C4H7OBrICl [P-1]
functional: ML-r²SCAN+rVV10
estimated V(∂Eg^dir/∂V): 0.50 eV

PtAu2F8 [P2_1/c, #14]
functional: ML-r²SCAN+U
estimated V(∂Eg^dir/∂V): -0.01 eV

BaSi(NO4)2 [C2/m, #12]
functional: ML-r2SCAN
estimated V(∂Eg^dir/∂V): -0.59 eV

MgAl4SiP6 [C222]
functional: ML-r²SCAN+rVV10
estimated V(∂Eg^dir/∂V): 1.80 eV

YF3 [Pnma]
functional: ML-r2SCAN
estimated V(∂Eg^dir/∂V): -4.96 eV

Rb2SeClF5 [P2_1/c, #14]
functional: ML-r2SCAN
estimated V(∂Eg^dir/∂V): -0.03 eV

Sr3AsN [C2/m, #12]
functional: ML-r²SCAN+rVV10
estimated V(∂Eg^dir/∂V): -1.34 eV

Ca4CSi [R-3m, #166]
functional: ML-r2SCAN
estimated V(∂Eg^dir/∂V): 1.19 eV

Ta4Mn4CrO18 [P-1, #2]
functional: ML-r²SCAN+U
estimated V(∂Eg^dir/∂V): 1.66 eV

Al2Te2S [C2/m]
functional: ML-r²SCAN+rVV10
estimated V(∂Eg^dir/∂V): 1.63 eV

Ca7Ta3Mn4TeO24 [Pbcn, #60]
functional: ML-r²SCAN+U
estimated V(∂Eg^dir/∂V): 2.05 eV

La2Sb2Te3Se3 [R3m, #160]
functional: ML-r²SCAN+rVV10
estimated V(∂Eg^dir/∂V): 2.54 eV

Tl2SrTiS4 [I-42m]
functional: ML-r²SCAN+rVV10
estimated V(∂Eg^dir/∂V): 2.77 eV

PrY15Mo16O48 [Cm, #8]
functional: ML-r²SCAN+U
remark: 4f levels left out
estimated V(∂Eg^dir/∂V): 1.00 eV

Nb2AsS10 [P21212]
functional: ML-r²SCAN+rVV10
estimated V(∂Eg^dir/∂V): 1.43 eV

Ca3Al12Pb3Se23S [R-3]
functional: ML-r²SCAN+rVV10
estimated V(∂Eg^dir/∂V): 0.85 eV

Cs7RbMg8Br24 [P2_1/c, #14]
functional: ML-r²SCAN+rVV10
estimated V(∂Eg^dir/∂V): -2.96 eV

BaGdCl5 [C2/c]
functional: ML-r²SCAN+rVV10
estimated V(∂Eg^dir/∂V): -2.26 eV

HoGdIn2O6 [R3, #146]
functional: ML-r2SCAN
remark: 4f levels left out
estimated V(∂Eg^dir/∂V): -4.49 eV

Hg6Se4ICl3 [I2_13, #199]
functional: ML-r²SCAN+rVV10
estimated V(∂Eg^dir/∂V): -0.42 eV

Sc4NiCa3O12 [P-1, #2]
functional: ML-r²SCAN+U
estimated V(∂Eg^dir/∂V): -1.34 eV

AgB3Sb2Se2 [P-4m2, #115]
functional: ML-r2SCAN
estimated V(∂Eg^dir/∂V): -0.94 eV

SrGeS2 [Pca2_1, #29]
functional: ML-r²SCAN+rVV10
estimated V(∂Eg^dir/∂V): 1.59 eV

K2NiP2 [Cmcm, #63]
functional: ML-r²SCAN+rVV10
estimated V(∂Eg^dir/∂V): 1.08 eV